{"formula": "YCuAu2", "sg": "P4/nmm", "xc": "ML-r2SCAN", "average linear thermal expansion coefficient at room temperature [×10⁻⁶ K⁻¹]": 17.0}
{"formula": "a-SiO2/a-HfO2 interface with V–Ti oxide interlayer (cation ratio 75:25)", "xc": "ML-r2SCAN", "remark": "a learned potential made the glass; this method failed a lab check; the HfO2 is largely crystalline", "threshold voltage shift ΔVth [V]": -0.220}